Estimates for ideal, clean interfaces

ML-estimated r²SCAN+rVV10 run on film of Y2C (0001) on NbIr (101) finished: work of separation = 3.12 J/m^2
ML-estimated r²SCAN+rVV10 run on film of Ag3Sn (001) on ScPO4 (110) (remark: this method failed a lab check: work of separation) finished: work of separation = 0.38 J/m^2
ML-estimated r²SCAN+rVV10 run on film of Fe (110) on HfTe5 (010) finished: work of separation = 1.38 J/m^2
ML-estimated r²SCAN+rVV10 run on film of Pt (111) on TlAgTe (001) (remark: this method failed a lab check: work of separation) finished: work of separation = 2.1 J/m^2
ML-estimated r²SCAN+rVV10 run on film of ScB2 (0001) on TaO2 (101) finished: work of separation = 3.07 J/m^2
ML-estimated r²SCAN+rVV10 run on film of CrB4 (001) on Ta3N5 (001) (remark: this method failed a lab check: work of separation) finished: work of separation = 2.29 J/m^2
ML-estimated r²SCAN+rVV10 run on film of CrO2 (101) on CuBSe2 (101) (remark: this method failed a lab check: work of separation) finished: work of separation = 1.1 J/m^2
ML-estimated r²SCAN+rVV10 run on R-3m CaCN2(01-12) on I-42m Cu2CdSnS4(001) finished: work of separation = 0.55 J/m^2
ML-estimated r²SCAN+rVV10 run on film of CdCl2 (0001) on AgGaSe2 (110) finished: work of separation = 0.17 J/m^2
ML-estimated r²SCAN+rVV10 run on film of Pd2Si (11-21) on V2AlC (0001) finished: work of separation = 4.42 J/m^2
ML-estimated r²SCAN+rVV10 run on film of Zr5Te4 (110) on InI (001) (remark: this method failed a lab check: work of separation) finished: work of separation = 0.5 J/m^2
ML-estimated r²SCAN+rVV10 run on film of BaAg5 (0001) on TiRe (111) finished: work of separation = 2.7 J/m^2
ML-estimated r²SCAN+rVV10 run on film of Bi2In4S9 (001) on ZnSiAs2 (110) finished: work of separation = 1.03 J/m^2
ML-estimated r²SCAN+rVV10 run on film of Ni (110) on LuRh2 (110) finished: work of separation = 3.92 J/m^2
ML-estimated r²SCAN+rVV10 run on film of V3Sb (110) on LaZn5 (0001) finished: work of separation = 3.78 J/m^2
ML-estimated r²SCAN+rVV10 run on film of ZrS (001) on Co2MnSn (100) finished: work of separation = 2.36 J/m^2
ML-estimated r²SCAN+rVV10 run on Cu (001) in contact with AlN (11−20) (remark: this method failed its lab check) finished: work of separation = 1.86 J/m^2
ML-estimated r²SCAN+rVV10 run on film of HfSi2 (001) on Ni2Si (001) finished: work of separation = 3.83 J/m^2
ML-estimated r²SCAN+rVV10 run on P42/mbc SeO2(100) on R-3m Ba2NF(10-14) finished: work of separation = 1.03 J/m^2
ML-estimated r²SCAN+rVV10 run on film of TiO (20-1) on AuZn (100) finished: work of separation = 2.42 J/m^2
ML-estimated r²SCAN+rVV10 run on Pb (001) in contact with TaN-terminated ε-TaN-structured TaN (0001) (remark: this method has passed no lab check, and failed one on pairs that react) finished: work of separation = 1.05 J/m^2
ML-estimated r²SCAN+rVV10 run on film of ScSb (100) on YSi (111) finished: work of separation = 1.26 J/m^2
ML-estimated r²SCAN+rVV10 run on film of SrPd2 (111) on HfIr3 (111) finished: work of separation = 3.13 J/m^2
ML-estimated r²SCAN+rVV10 run on Al (001) in contact with Y-terminated YB2 (0001) (remark: this method has passed no lab check, and failed one on pairs that react) finished: work of separation = 2.67 J/m^2